Properties predicted by machine learning for materials that may not exist

ML-r²SCAN run on rhombohedral AgBiY4S8 (space group R3m), for T = 300 K finished: lattice thermal conductivity κl in the c direction = 1.83 W/m-K